Machine-learning estimates, not calculations

monoclinic HfO₂ (P2₁/c), Lu-vacancy pair (Lu_Hf–V_Hf) | surrogate HSE06 hybrid DFT | binding energy (positive if they attract) (Fermi level at the host's own trapped hole's level): 0.09 eV
4H-SiC, N-H pair (N_Si–Hᵢ) | ML-HSE06 hybrid DFT (remark: shallow levels aren't counted) | transition level above valence band (0/-1): 2.93 eV